Q: What does ML-RPBE give for a (121) slab of ZnIr$_4$ [I4/m]?
A: The adsorption energy of C by RPBE is 1.53 eV.

Q: What does ML-r²SCAN+rVV10 give for Cs$_2$ThTlBiAuSe$_6$ [Cmcm]?
A: The hole mass is 0.76 m_e.

Q: What does ML-r²SCAN+U give for MnHfTi(PO$_4$)$_3$ [P$\bar{1}$] (remark: without LO-TO splitting)?
A: The top optical phonon is 1208 cm-1.

Task: estimate the ML-r2SCAN meta-GGA result for crystalline HfSc on amorphous ZrO2 with 7 O/nm² between them (remark: a learned potential made the glass; this method failed a lab check).
Answer: effective work function 3.44 eV

Q: What does ML-r²SCAN, quasi-harmonic to first order give for Y$_2$WN$_2$ [R$\bar{3}$]?
A: The mean linear thermal expansion at 300 K by r2SCAN is 6.1 10⁻⁶/K.

Task: estimate the ML-r²SCAN+rVV10 result for As$_{14}$Ge$_{22}$Se$_{64}$ glass (remark: a learned potential made the glass).
Answer: formation energy -0.14 eV/atom

Task: estimate the ML-r²SCAN+U result for a (013) slab of Ba$_2$P$_2$O$_7$ (barium pyrophosphate) [Amm2] (from the bulk band edges).
Answer: ionization energy 6.26 eV

Task: estimate the ML-r2SCAN meta-GGA result for Ta$_{51}$Ti$_{49}$ glass (remark: a learned potential made the glass).
Answer: formation energy 0.18 eV/atom

Task: estimate the ML-r²SCAN+rVV10 with HSE06 band edges result for fcc Al (100) on top of cubic InSb (100) (remark: this method failed a lab check).
Answer: electron barrier -0.01 eV

Q: What does ML-r²SCAN with HSE06's shift give for amorphous Si76Cr14Y10 oxide (remark: a learned potential made the glass; this method failed a lab check)?
A: The predicted Tauc gap is 4.72 eV.

Task: estimate the ML-HSE06 with spin–orbit coupling result for the junction between Mg$_x$Zn$_{1-x}$O (x = 0.3125) and Al$_x$Ga$_{1-x}$N (x = 0.5), strained to GaN (10$\bar{1}$0) (remark: this method failed a lab check).
Answer: hole barrier from the first layer into the second 0.09 eV

Task: estimate the ML-r2SCAN meta-GGA result for SiBAlO$_x$N$_y$ glass (Si:B:Al = 71:17:12, O:N = 67:33) (remark: a learned potential made the glass).
Answer: static dielectric constant 5.37

Task: estimate the ML-r2SCAN meta-GGA result for a (0001) slab of ordered Zr$_{0.5}$Ti$_{0.5}$N [R$\bar{3}$m].
Answer: work function 3.69 eV

Task: estimate the ML-r2SCAN meta-GGA result for a (2$\bar{1}$$\bar{1}$3) slab of ScInAl$_2$O$_6$ [R3].
Answer: surface energy 1.70 J/m2

Q: What does ML-r²SCAN+rVV10 give for amorphous Hf85Si15 oxynitride with 61% N (remark: a learned potential made the glass)?
A: The formation energy is -2.37 eV/atom.

Task: estimate the ML-r2SCAN meta-GGA result for TiCeNi$_3$ [Cmcm].
Answer: plasma frequency 2.56 eV

Q: What does ML-r²SCAN+rVV10 give for amorphous Se oxynitride with 17% N (remark: a learned potential made the glass)?
A: The Young's modulus is 35.8 GPa.

Task: estimate the ML-r²SCAN+rVV10 on a learned potential's paths result for diffusion of interstitial Zn in defect chalcopyrite zinc aluminum telluride (ion charge: 2, path: the easiest).
Answer: migration barrier 0.73 eV

Task: estimate the ML-HSE06 hybrid DFT result for Li5La6Al5B2Te22 [P21/c].
Answer: predicted band gap 1.81 eV

Q: What does ML-r²SCAN on a learned potential's paths give for F vacancy diffusion in CsHgF$_3$ [Pm$\bar{3}$m] (ion charge: -1, path: the easiest)?
A: The migration barrier is 0.25 eV.

Q: What does ML-r2SCAN meta-GGA give for a (01$\bar{1}$3) slab of SrAs$_8$ [P$\bar{3}$m1]?
A: The work function is 4.26 eV.

Task: estimate the ML-r²SCAN and HSE06 result for CaO3 [P21/c].
Answer: static permittivity 8.8

Q: What does ML-r²SCAN+rVV10 with HSE06 band edges give for orthorhombic Pd$_3$S (001) on top of orthorhombic Si$_2$N$_2$O (100) (remark: this method failed a lab check)?
A: The electron barrier is 4.14 eV.

Q: What does ML-HSE06 with spin–orbit coupling give for the junction between In$_{0.25}$Ga$_{0.75}$As$_{0.1875}$Sb$_{0.8125}$ and In$_{0.125}$Al$_{0.3125}$Ga$_{0.5625}$Sb, strained to AlAs$_{0.25}$Sb$_{0.75}$ (110) (remark: this method failed a lab check)?
A: The electron barrier from the first layer into the second is 0.40 eV.

Q: What does ML-r2SCAN meta-GGA give for ordered Zr$_{0.5}$Ti$_{0.5}$Os [Fm$\bar{3}$m]?
A: The bulk modulus is 242 GPa.

Q: What does ML-HSE06 hybrid DFT give for Sr$_5$ZrGe$_4$O$_{15}$ [R$\bar{3}$m]?
A: The energy of formation is -2.53 eV/atom.

Q: What does ML-r²SCAN+rVV10 give for TlAlSiO4 [P21/c]?
A: The mean electron mass is 0.80 m_e.

Task: estimate the ML-r²SCAN+rVV10 result for LiCl (001) with a Pt$_3$Sn (111) overlayer (remark: this method failed a lab check).
Answer: work of separation 0.41 J/m²

Task: estimate the ML-r2SCAN meta-GGA result for a (010) slab of Ca$_2$AsO$_3$N [Pnma].
Answer: surface energy 0.88 J/m2

Task: estimate the ML-r2SCAN meta-GGA result for LiRaN [P213].
Answer: mean electron mass 0.35 m_e

Q: What does ML-DD-RSH-CAM give for antisite Ta on the Rb sublattice in Rb$_7$Ta$_2$H$_2$S$_{11}$ [P2$_1$] (remark: further charges may be stable)?
A: The transition level above valence band (0/-1) is 3.41 eV.

Q: What does ML-r²SCAN+rVV10 give for Mn$_4$AlTe$_7$Mo$_2$ [P4$_2$/m]?
A: The predicted band gap is 0.43 eV.